| Formula | Symmetry | System | Functional | Remark | Result |
|---|---|---|---|---|---|
| Ge15OsO32 | C2 | As_Ge, in the growth that favours it most | ML-r2SCAN with HSE06 band edges | further charges may be stable | formation energy with Fermi level in mid gap 1.00 eV |
| Ga5As3S3 | Pmm2 | interstitial As, in the growth that favours it most | ML-r2SCAN with HSE06 band edges | further charges may be stable | formation energy with Fermi level in mid gap 2.47 eV |
| Ta3Bi7O18 | P1 | H_i | an ML model of the study of a defect (r2SCAN, against HSE06's band edges) | further charges may be stable | defect's formation energy in mid-gap, under the growth that favours it 0.26 eV |
| AlGeO3 | P-31m | Se on O's site, in the growth that favours it most | ML-r2SCAN with HSE06 band edges | further charges may be stable | formation energy with Fermi level in mid gap 2.21 eV |